1. monoclinic Ba3Bi2As4 in P21/c, no. 14, As-site vacancy, at the chemical potential limit most favorable to the defect: ML-r²SCAN+rVV10 with HSE06 band edges (remark: further charges may be stable) defect formation energy with EF halfway between the VBM and CBM 0.71 eV
2. tetragonal TeO2 in P41212, no. 92, S substitutional on O, at the chemical potential limit most favorable to the defect: ML-r²SCAN with HSE06 band edges (remark: further charges may be stable) defect formation energy with EF halfway between the VBM and CBM 2.03 eV
3. wurtzstannite Cu2ZnSnS4, Mn substitutional on Sn, at the chemical potential limit most favorable to the defect: ML-r²SCAN with HSE06 band edges (remark: further charges may be stable) defect formation energy with EF halfway between the VBM and CBM 0.71 eV
4. monoclinic ordered CTe0.5Se0.5 in Pm, no. 6, Cl substitutional on Te, at the chemical potential limit most favorable to the defect: ML-r²SCAN+rVV10 with HSE06 band edges (remark: further charges may be stable) defect formation energy with EF halfway between the VBM and CBM 1.21 eV
5. monoclinic IrP2 in P21/c, no. 14, As substitutional on P, at the chemical potential limit most favorable to the defect: ML-r²SCAN with HSE06 band edges (remark: further charges may be stable) defect formation energy with EF halfway between the VBM and CBM 0.13 eV
6. Rb2S2 in P-62m, N on S's site, in the growth that favours it most: ML-r²SCAN+rVV10 with HSE06 band edges (remark: further charges may be stable) defect formation energy with EF halfway between the VBM and CBM 3.54 eV
7. triclinic CaTiGe2B2Se8 in P-1, no. 2, C substitutional on Se, at the chemical potential limit most favorable to the defect: ML-r²SCAN with HSE06 band edges (remark: further charges may be stable) defect formation energy with EF halfway between the VBM and CBM 3.28 eV
8. tetragonal ordered HfGe0.5Si0.5O4 in I-4, no. 82, Na interstitial: an ML model of the study of a defect (r²SCAN, against HSE06's band edges) (remark: further charges may be stable) energy of formation of the defect with the Fermi energy at the gap centre, in the growth limit that favours it 4.39 eV
9. hexagonal Sc2O2Se in P63/mmc, no. 194, O-on-Se antisite, at the chemical potential limit most favorable to the defect: ML-r²SCAN with HSE06 band edges (remark: further charges may be stable) defect formation energy with EF halfway between the VBM and CBM 1.46 eV
10. monoclinic Au2P7 in C2/m, no. 12, Rh substitutional on P: an ML model of the study of a defect (r²SCAN, against HSE06's band edges) (remark: further charges may be stable) energy of formation of the defect with the Fermi energy at the gap centre, in the growth limit that favours it 2.18 eV
11. SnGeTe2 in Pm, Fe on Sn's site: an ML model of the study of a defect (r²SCAN+rVV10, against HSE06's band edges) (remark: further charges may be stable) energy of formation of the defect with the Fermi energy at the gap centre, in the growth limit that favours it 0.63 eV
12. LiPaS3 in C2/m, Li vacancy, in the growth that favours it most: ML-r²SCAN with HSE06 band edges (remark: further charges may be stable) defect formation energy with EF halfway between the VBM and CBM 0.54 eV